orthorhombic IrPt2Sc3 (space group Cmmm, #65) was studied in ML-r2SCAN, where its plasma energy ħω_p equals 6.10 eV.
Te vacancy (v_Te) diffusion in orthorhombic manganese(II) telluride (MnTe) (space group Pnma, #62) (ion charge: -2, path: the easiest) was studied in ML-HSE06 on a learned potential's paths, where its barrier height for migration equals 1.02 eV.
La0.5Y0.5Al0.75In0.25O3/PbZrO3 on SrTiO3(001) was studied in an ML model of a dielectric-dependent hybrid with spin–orbit coupling (remark: this method failed a lab check), where its valence band offset ΔEv (positive if lower in PbZrO3) equals -1.12 eV.
Yb on InAlP2(110) was studied in ML-r2SCAN, where its interfacial energy per unit area (γ_int) equals -2.29 J/m^2.
B3Ga5N12 (space group C2) was studied in ML-r²SCANh, where its static dielectric constant equals 9.0.
The (10-14) surface of RbCe2(PO4)3 (space group R-3c) was studied in ML-r2SCAN, where its valence band maximum below the vacuum level equals 6.69 eV.
Hg0.25Mg0.75Se/GaSb on AlSb(001) was studied in ML-HSE06 with spin–orbit coupling (remark: this method failed a lab check), where its valence band offset ΔEv (positive if lower in GaSb) equals -1.67 eV.
triclinic C8MgTi4 (space group P1, #1) was studied in ML-r²SCAN+U, where its estimated bandgap equals 0.00 eV.
Within ML-r²SCAN+rVV10, monoclinic La2MgSnTe6 (space group P21/c, #14) is found to have a plasma energy ħω_p of 0.70 eV.
amorphous Ga9Ge22Si21Te29Se19 was studied in ML-HSE06 (remark: a learned potential made the glass), where its estimated band gap Eg excluding band-tail states equals 1.69 eV.
an amorphous SiO2/HfO2 gate stack with 10.9×10¹⁴ cations/cm² in its GaO_x dipole layer was studied in ML-r2SCAN (remark: a learned potential made the glass; this method failed a lab check; the HfO2 is largely crystalline), where its Vth shift equals 0.134 V.
Within ML-r²SCAN+U+rVV10, the (110) surface of TbAg3Sb6Se12S2 (space group P4mm) is found to have a work function φ of 5.02 eV.